Estimated by a model fitted to DFT

- GaP, La_Ga-V_Ga pair, q = -3, zinc-blende: ML-HSE06 energy barrier for diffusion (excluding formation) 2.47 eV
- LiTaO3 (space group R3c), calcium migration by the interstitial mechanism, rhombohedral, charge +2: ML-predicted r2SCAN energy barrier for diffusion (excluding formation) 2.04 eV